B2NClO8 (space group I4mm) / ML-DD-r²SCANH / predicted band gap 6.96 eV
Rh2P on c-BN(110) / ML-r²SCAN with HSE06 band edges (remark: this method failed a lab check) / electron barrier 2.95 eV
YPtP (space group Pnma), neutral Pt vacancy, Pt-rich / ML-r2SCAN / formation energy 1.32 eV
Mg3Cs4H10 (space group No. 64), samarium-for-magnesium substitution / ML-r²SCAN with HSE06 band edges (remark: further charges may be stable; 4f levels left out) / transition level above valence band (+1/0) 2.99 eV